Rough figures, taken from calculations and perturbed at random

Q: What does approximate r2SCAN give for Ca interstitial [+2] in LaAlO3 [R-3c] (rhombohedral)?
A: The migration barrier (along [1 2 -1]) is 1.33 eV.

Q: What does approximate r2SCAN give for Cu on interstitial sites in the +2 charge state in α-Al2O3 (unpaired electrons: 1)?
A: The hopping barrier for long-range diffusion (in all three dimensions) is 2.05 eV.